Estimates, from a fitted model

# ML-estimated band gap [eV]; ML-estimated point of fusion [K]; ML-estimated θ_D [K]
K0.3Rb0.7Ag2PS4, 2.92 980 220
Al4Si3Sn6O18, 3.37 1300 380
RbSmSiSe4 [P212121, No. 19], 2.59 1200 180
As0.08CoO6V1.92, 1.50 1200 410
K1.8Rb0.2CuI2Br2, 1.44 640 120
Rb3Lu3Zn5Te11, 1.68 1400 160
Sn0.8Ge0.2Se, 0.90 900 190
P8Br2O11, 4.54 480 240
Cs2AgLa0.78Sb0.22Br6, 3.07 890 130
Zr0.3Ti0.7SnSe3, 0.68 1100 200
NdGaH6, 2.76 750 400
BaTi0.99Zr0.01O3, 3.23 1900 420
MgTi2(AsO5)2, 3.24 1400 540
ScNb3S6, 0.68 1900 410
Ba(NdO2)2, 4.63 2300 350
FeIn1.94Ga0.06Te4, 0.91 1000 170